ML-r²SCAN gives Mn2InAgCu [I-4m2] a spectral reflectance R(λ) at 550 nm of 54.1 %.
ML-r²SCAN gives Ag5Rh2Ba5 [C2/m] a spectral reflectance R(λ) at 550 nm of 47.8 %.